Estimates for ideal, clean interfaces

{"formula": "C2/m Gd3BiO3(001) on R-3m CdCl2(0001)", "xc": "ML-predicted r²SCAN+rVV10", "work of separation [J/m²]": 0.48}
{"formula": "NiSb(10-11)/CaAg(001) stack", "xc": "ML-predicted r²SCAN+rVV10", "work of separation [J/m²]": 1.96}
{"formula": "AlInN2(010) [wurtzite (10-10)]/MgTiO3(01-12) stack", "xc": "ML-predicted r²SCAN+rVV10", "work of separation [J/m²]": 1.31}
{"formula": "FeRh(110)/monoclinic BiVO4(11-1) stack", "xc": "ML-predicted r²SCAN+rVV10", "remark": "this method failed a lab check: work of separation", "work of separation [J/m²]": 1.56}